At the ML-r²SCAN+rVV10 with HSE06 band edges level, Mo(110)/1L-α-In2Se3 (octahedral In down) (remark: this method failed a lab check) shows an electron barrier of 0.19 eV.
At the ML-r²SCAN+rVV10 with HSE06 band edges level, monolayer BiOBr on PtTe (remark: this method failed a lab check) shows an electron barrier of -0.04 eV.
According to ML-r²SCAN+rVV10 with HSE06 band edges, PdBi2/1L-WSi2N4 (remark: this method failed a lab check) has an electron barrier of 0.69 eV.
At the ML-r²SCAN+rVV10 with HSE06 band edges level, Hf(0001)/1L-WSi2N4 (remark: this method failed a lab check) shows an electron barrier of 0.80 eV.
At the ML-r²SCAN+rVV10 with HSE06 band edges level, VN(100)/1L-Sb2Te3 (remark: this method failed a lab check) shows an electron barrier of -0.31 eV.
At the ML-r²SCAN+rVV10 with HSE06 band edges level, Co(0001)/1L-α-In2Se3 (tetrahedral In down) (remark: this method failed a lab check) shows an electron barrier of 0.14 eV.
According to ML-r²SCAN+rVV10 with HSE06 band edges, ZrSiSe/1L-MoSSe (S side down) (remark: this method failed a lab check) has an electron barrier of 0.64 eV.
At the ML-r²SCAN+rVV10 with HSE06 band edges level, Re(10-10)/1L-Bi2Te3 (remark: this method failed a lab check) shows an electron barrier of -0.54 eV.
According to ML-r²SCAN+rVV10 with HSE06 band edges, VN(100)/1L-SnS2 (remark: this method failed a lab check) has an electron barrier of 0.14 eV.
According to ML-r²SCAN+rVV10 with HSE06 band edges, Rh(100)/1L-MoTe2 (remark: this method failed a lab check) has an electron barrier of 0.79 eV.
According to ML-r²SCAN+rVV10 with HSE06 band edges, TaC(100)/1L-PtTe2 (remark: this method failed a lab check) has an electron barrier of 0.53 eV.
According to ML-r²SCAN+rVV10 with HSE06 band edges, Ta2Se/1L-WS2 (remark: this method failed a lab check) has an electron barrier of 0.25 eV.
According to ML-r²SCAN+rVV10 with HSE06 band edges, monolayer MoSSe (Se side down) on Ta2Se (remark: this method failed a lab check) has an electron barrier of 0.41 eV.
According to ML-r²SCAN+rVV10 with HSE06 band edges, Ta2Se/1L-ZrS2 (remark: this method failed a lab check) has an electron barrier of 0.26 eV.
At the ML-r²SCAN+rVV10 with HSE06 band edges level, monolayer ZrNCl on PdBi2 (remark: this method failed a lab check) shows an electron barrier of 0.14 eV.
At the ML-r²SCAN+rVV10 with HSE06 band edges level, TiSe2/1L-SnS (remark: this method failed a lab check) shows an electron barrier of 1.88 eV.